Rough figures, taken from calculations and perturbed at random.

We report the approximate r²SCAN+rVV10 with HSE06 band edges valence offset (film less substrate) for Si3N4(10-10) (P63/m) on Bi2Te2S(0001) (R-3m) as about -0.9 eV.
Density functional theory with approximate HSE06 hybrid DFT puts the valence band offset (Ge less Si) for the interface between Ge and the Si(001) substrate at 0.71 eV.
If you need the energy relative to the main interface site (as an interstitial, in the interface) for nitrogen substituted for germanium or silicon at the interface of Ge grown on Si(110) (1.59×10¹⁴/cm²) (remark: another sort of site lies lower), approximate HSE06 hybrid DFT gives -0.30 eV.
If approximate r²SCAN+rVV10 with HSE06 band edges is used for CaSO4(100) (Cmcm) on BaGeF6(11-20) (R-3m), the resulting conduction offset (film less substrate) is 1.64 eV.
